Formula; Theory; Remark; Mass density [g/cm³]
glassy 54.4Ga2O3–21.1In2O3–24.6ZnO (mol%); ML-r²SCAN+rVV10; a learned potential made the glass; 5.71
glassy 44.6HfO2–41.1ZrO2–14.3Nb2O5 (mol%); ML-r²SCAN+rVV10; a learned potential made the glass; 6.75
amorphous B85Cu11Si4 oxynitride with 44% N; ML-r²SCAN+rVV10; a learned potential made the glass; 2.35
glassy 93.6HfO2–6.4B2O3 (mol%); ML-r²SCAN+rVV10; a learned potential made the glass; 8.86